Compound  Method  Remark  p-type Schottky barrier [eV]
SiGe (001)/Nb₃Pt interface  ML-r²SCAN with HSE06 band edges  this method failed a lab check  0.46